monoclinic LaPO$_{4}$ by ML-G0W0 with spin-orbit coupling -> predicted band gap 8.81 eV
Ga$_{0.2}$As$_{0.43}$S$_{0.37}$ glass by ML-r²SCAN+rVV10 (remark: a learned potential made the glass) -> gravimetric density 3.93 g/cc